Surrogate-model predictions

| Crystal | Space group | Case | Functional | Remark | Result |
|---|---|---|---|---|---|
| beta-Ga2O3 | - | La_{Ga}-Be_{Ga} complex | ML-HSE06 | shallow levels aren't counted | acceptor ionization energy (0/1-) 1.41 eV |
| SiC | P63mc, hexagonal | vacancy-mediated O diffusion on the Si sublattice, 4H, charge state -1 | ML-estimated HSE06 | - | migration barrier 6.7 eV |
| CuAu-I ordered InGaAs2 | - | P_{As}-Cd_{Ga} complex, an ordered alloy | surrogate HSE06 | - | binding energy of the complex (neutral pair from neutral constituents, energy released on pairing) 0.08 eV |
| cuprite (Cu2O) | - | F_{i}-P_{Cu} complex | ML-predicted HSE06 | - | binding energy of the complex (Fermi energy at mid-gap, energy released on pairing) 1.16 eV |
| wurtzite GaN | P63mc, hexagonal | N_{i}-F_{i} complex | estimated HSE06 | shallow levels aren't counted | E(1-/2-) - E_VBM 3.03 eV |
| c-Si | - | P_{Si}-C_{Si} complex | estimated HSE06 | shallow levels aren't counted | E(1+/0) - E_VBM 0.66 eV |
| zinc-blende InP | F-43m | Hf on In's site next to Y on In's site | ML-predicted HSE06 | - | binding energy of the complex ((Hf_{In}–Y_{In})¹⁺ formed from Hf_{In}¹⁺ + Y_{In}⁰, energy released on pairing) 0.02 eV |
| 2H-MoS2 | P63/mmc | W on Mo's site next to interstitial Fe | ML-predicted HSE06 | shallow levels aren't counted | E(1+/0) - E_VBM 1.3 eV |
| monoclinic HfO2 | P21/c, monoclinic | Co_{i}-La_{Hf} complex | estimated HSE06 | - | binding energy of the complex ((La_{Hf}–Co_{i})¹⁻ formed from La_{Hf}¹⁻ + Co_{i}⁰, energy released on pairing) 0.33 eV |
| h-BN | - | Mg_{B}-In_{B} complex | ML-HSE06 | - | binding energy of the complex ((In_{B}–Mg_{B})¹⁺ formed from In_{B}⁰ + Mg_{B}¹⁺, energy released on pairing) 1.29 eV |
| bixbyite In2O3 | Ia-3, cubic | La_{In}-Ag_{In} complex | estimated HSE06 | - | binding energy of the complex ((Ag_{In}–La_{In})¹⁻ formed from Ag_{In}¹⁻ + La_{In}⁰, energy released on pairing) 0.27 eV |
| diamond (C) | - | O_{i}-N_{C} complex | ML-estimated HSE06 | - | binding energy of the complex ((N_{C}–O_{i})¹⁺ formed from N_{C}¹⁺ + O_{i}⁰, energy released on pairing) 1.26 eV |
| zircon (ZrSiO4) | - | Hf_{Zr}-C_{O} complex | surrogate HSE06 | shallow levels aren't counted | E(2+/1+) - E_VBM 2.84 eV |
| CaF2 | Fm-3m | Re migration by the interstitial mechanism, fluorite-type, charge +2 | ML-HSE06 | - | migration barrier 2.4 eV |
| tetragonal rutile SnO2 | - | Fe_{i}-N_{O} complex | estimated HSE06 | shallow levels aren't counted | donor ionization energy (1+/0) 0.21 eV |
| cubic Y2O3 | Ia-3, cubic | Mn_{i}-W_{Y} complex | surrogate HSE06 | shallow levels aren't counted | E(2-/3-) - E_VBM 5.6 eV |
| rock-salt MgO | - | Fe_{i}-C_{O} complex | ML-HSE06 | - | binding energy of the complex (Fermi energy at mid-gap, energy released on pairing) 2.05 eV |
| alpha-Al2O3 | R-3c | Li on Al's site next to Zn on Al's site | ML-predicted HSE06 | - | binding energy of the complex (neutral pair from neutral constituents, energy released on pairing) 0.54 eV |
| alpha-quartz SiO2 | - | Li_{Si}-Fe_{Si} complex | ML-predicted HSE06 | - | binding energy of the complex (Fermi energy at mid-gap, energy released on pairing) 0.12 eV |
| beta-Si3N4 | - | Ta_{Si}-Ge_{Si} complex | surrogate HSE06 | shallow levels aren't counted | E(2-/3-) - E_VBM 5.54 eV |
| rutile GeO2 | P42/mnm | As on Ge's site next to Ta on Ge's site | ML-predicted HSE06 | shallow levels aren't counted | E(2+/0) - E_VBM 3.01 eV |
| YOF | R-3m, rhombohedral | interstitial Ca diffusion, rhombohedral, charge state +2 | ML-estimated HSE06 | - | migration barrier 1.87 eV |
| wurtzite AlN | - | Sb_{Al}-Ca_{Al} complex | ML-predicted HSE06 | shallow levels aren't counted | E(2+/1+) - E_VBM 0.25 eV |
| zincite (ZnO) | - | Na_{i}-N_{O} complex | estimated HSE06 | shallow levels aren't counted | E(4+/1+) - E_VBM 0.07 eV |